# Predictions of a model fitted to DFT

crystal, symmetry, functional, result
CaS₂(102) surface, #140, ML-r²SCAN+rVV10, E_vac − E_VBM 4.4 eV
antifluorite Ir₂P(210) surface, -, ML-DFT (r2SCAN), electron work function 5.1 eV